Estimated by a model fitted to DFT

4H-SiC (P63mc), Cl on C's site next to F on C's site; ML-estimated HSE06 hybrid DFT (remark: shallow levels aren't counted); transition level ε(+1/0) measured from the VBM 2.46 eV